# Approximate values from a learned model for known or invented materials (not first-principles results)

According to ML-r2SCAN, Fe8TiV3 (No. 160) has a plasma frequency of 3.25 eV.